# Approximate values from a learned model for known or invented materials (not first-principles results)

With ML-HSE06, we obtain for AsCs2CuSe4 (space group No. 2) an estimated lowest direct bandgap of 1.8 eV.
With ML-r2SCAN+U, we obtain for CoAc2Ga2O6N (space group P63mc) an estimated lowest direct bandgap of 1.6 eV.
Calculations on Ba2SrTe5Zr (space group No. 62) with ML-r2SCAN yield an estimated lowest direct bandgap of 0.9 eV.
Calculations on Ag2Cs2HfO4 (space group No. 21) with ML-r2SCAN+rVV10 yield an estimated lowest direct bandgap of 2.7 eV.
Calculations on Sr3BN3 (space group P4/mmm) with ML-HSE06 yield an estimated lowest direct bandgap of 1.3 eV.
Calculations on As4NiO12 (space group No. 86) with ML-HSE06 yield an estimated lowest direct bandgap of 2.6 eV.
Calculations on Cs4HgAs2 (space group R-3m) with ML-HSE06 yield an estimated lowest direct bandgap of 1.5 eV.
With ML-r2SCAN, we obtain for BaBiCs (space group No. 137) an estimated lowest direct bandgap of 1.1 eV.
Calculations on Mg2Ag2O3 (space group C2/c) with ML-r2SCAN yield an estimated lowest direct bandgap of 1.6 eV.
With ML-r2SCAN+rVV10, we obtain for ordered BeSe1.5S4.5 (space group No. 21) an estimated lowest direct bandgap of 1.8 eV.
With ML-r2SCAN+U, we obtain for Fe4W3O14 (space group P42/mnm) an estimated lowest direct bandgap of 0.7 eV.
Calculations on O24Re2Sr8W3 (space group No. 26) with ML-HSE06 yield an estimated lowest direct bandgap of 3.1 eV.
With ML-HSE06, we obtain for Na2Ca(NO3)4 (space group P21/c) an estimated lowest direct bandgap of 5.6 eV.
Calculations on H8N2O8Ti3 (space group No. 100) with ML-HSE06 yield an estimated lowest direct bandgap of 4.4 eV.
With ML-HSE06, we obtain for AgYTiSe4 (space group Imma) an estimated lowest direct bandgap of 0.6 eV.
With ML-r2SCAN, we obtain for Mo4O11Pr4 (space group No. 55) (remark: 4f levels left out) an estimated lowest direct bandgap of 0.5 eV.